Machine-learning estimates, not calculations

Q: What does ML-estimated r²SCAN+rVV10 give for monoclinic LuTaO4(010)/β-ZrMo2O8(11-1)?
A: The interfacial work of separation is 1.65 J/m2.

Q: What does ML-estimated r²SCAN+rVV10 give for tetragonal MoSi2(101)/trigonal CaMg2Bi2(0001) (remark: this method failed a lab check: work of separation)?
A: The interfacial work of separation is 1.46 J/m2.

Task: estimate the ML-estimated r²SCAN+rVV10 result for orthorhombic LaYO3(001)/tetragonal InGaAs2(100) [zincblende (110)].
Answer: interfacial work of separation 1.19 J/m2

Q: What does ML-estimated r²SCAN+rVV10 give for hexagonal close-packed Os(0001)/tetragonal TiAl(110)?
A: The interfacial work of separation is 4.76 J/m2.

Task: estimate the ML-estimated r²SCAN+rVV10 result for R32 Ni3S2(10-11) on Fm-3m LiI(110) (remark: this method failed a lab check: work of separation).
Answer: interfacial work of separation 0.34 J/m2

Task: estimate the ML-estimated r²SCAN+rVV10 result for hexagonal YB2(11-20)/tetragonal Ni3P(101).
Answer: interfacial work of separation 3.45 J/m2

Q: What does ML-estimated r²SCAN+rVV10 give for I-42m V3S(110) on Fm-3m NbN(100)?
A: The interfacial work of separation is 3.79 J/m2.

Task: estimate the ML-estimated r²SCAN+rVV10 result for tetragonal YSi2(001)/cubic BaSnO3(100) (remark: this method failed a lab check: work of separation).
Answer: interfacial work of separation 1.51 J/m2

Q: What does ML-estimated r²SCAN+rVV10 give for Pnma SnS(100) on F-43m ZnSe(110)?
A: The interfacial work of separation is 0.29 J/m2.

Task: estimate the ML-estimated r²SCAN+rVV10 result for Fm-3m Ir(100) on R-3m NaLuS2(10-14) (remark: this method failed a lab check: work of separation).
Answer: interfacial work of separation 1.77 J/m2

Q: What does ML-estimated r²SCAN+rVV10 give for cubic TiN(100)/tetragonal TiAl(101)?
A: The interfacial work of separation is 1.96 J/m2.

Q: What does ML-estimated r²SCAN+rVV10 give for the In(101)/orthorhombic perovskite-type CaZrO3(001) interface (remark: this method failed a lab check: a work of adhesion's change between two substrates)?
A: The interfacial work of separation is 0.67 J/m2.

Q: What does ML-estimated r²SCAN+rVV10 give for P63/mmc GaS(0001) on Fm-3m PbS(111)?
A: The interfacial work of separation is 0.19 J/m2.

Q: What does ML-estimated r²SCAN+rVV10 give for hexagonal TaB2(10-11)/rhombohedral Sr2NI(0001) (remark: this method failed a lab check: work of separation)?
A: The interfacial work of separation is 0.29 J/m2.

Task: estimate the ML-estimated r²SCAN+rVV10 result for hexagonal WN(0001)/rhombohedral Ni3Se2(10-11).
Answer: interfacial work of separation 3.09 J/m2

Task: estimate the ML-estimated r²SCAN+rVV10 result for hexagonal InN(11-20)/cubic InP(110).
Answer: interfacial work of separation 1.25 J/m2